Surrogate-model predictions:

## Ag2ZnSiTe3S in Cm
ML-r²SCAN results
hole Fröhlich coupling constant: 0.52

## GdInO$_2$ in P-1, #2
ML-r²SCAN results
energetic preference for ferromagnetism over the lowest-lying alternative ordering: -4 meV per magnetic atom

## Rb$_2$VBr$_2$Cl$_4$ in I4/mmm, #139
ML-r2SCAN+rVV10 results
m$_{dh}$*: 3.40 m_e

## SnYSr₁₅Ra₂O₁₅ in C222
ML-r²SCAN results
estimated electronic band gap E$_g$ with SOC included: 0.02 eV

## La$_5$AuGa$_4$ in P4/mmm, #123
ML-r²SCAN results
optical reflectivity R at 550 nm: 63.1 %

## AcMgGa2 in Pnma
ML-PBEsol results
modulus of elasticity in tension: 90 GPa

## Y4Ti4WO17 in P-4m2
ML-r2SCAN shifted to the HSE06 gap results
birefringence Δn at long wavelengths: 0.031

## SrCa$_{11}$ in P6/mmm, #191
ML-r²SCAN results
C12: 11 GPa